Source of all values: a machine-learned model estimating the named method's output, not calculations or measurements. Some random noise has been added.

We report the ML-HSE06 hybrid DFT association energy for neutral defects (energy released on pairing) for Ca on Ge's site next to Ca on Ge's site in zinc-blende SiGe (F-43m, an ordered alloy) as about 2.1 eV.
When the vacancy–calcium complex (V_Be–Ca_Be) in wurtzite BeO (P6₃mc) is treated with ML-HSE06 hybrid DFT, the binding energy of the complex for neutral pair from neutral constituents (positive if bound) is 1.37 eV.
For the segregation energy (final minus initial energy as the dopant leaves the semiconductor interior for the best interface site) of interstitial Zn at the plane of contact between a-Lu0.8Nb0.2O1.7 and Ge(001) (remark: an idealized interface; a learned potential made the glass), ML-r2SCAN meta-GGA yields -2.45 eV.
Here the complex binding energy (energy cost of separating the pair) for neutral defects for a defect pair of Si substituting for N and Sb substituting for N in wurtzite gallium nitride is given by ML-HSE06 hybrid DFT as 1.2 eV.
For an interstitial Nb atom where Ni3Ge (Cu3Au type) meets Ge(001) (remark: an idealized interface), we find the ML-r2SCAN meta-GGA dopant segregation energy (positive if the dopant prefers the semiconductor interior to every interface site) to be -2.9 eV.
In the ML-r2SCAN meta-GGA description of Ir(001) on TiO2(100) (rutile type) with N at 4.9 atoms per nm² where the two meet (remark: not checked against measurements), the relaxed interfacial work of separation is 0.25 J m-2.
For the binding energy (positive if they attract) (between neutral defects) of Bi on Cd's site next to Cu on Cd's site in zinc-blende CdTe (F-43m), ML-HSE06 hybrid DFT yields about 1.4 eV.
If you need the pairing energy for neutral pair from neutral constituents (isolated defects minus complex) for the Se_O–Bi_O pair in antiferrodistortive strontium titanate, ML-HSE06 hybrid DFT gives 0.68 eV.
